Estimated by a model fitted to DFT

With ML-estimated r2SCAN+rVV10, we obtain for Fm-3m Pd(111) on I4/mmm In(101) a work of separation of 3.24 J m⁻². Calculations on Ti$_{2}$O (0001) on top of HfSi (110) with ML-estimated r2SCAN+rVV10 yield a work of separation of 3.48 J m⁻².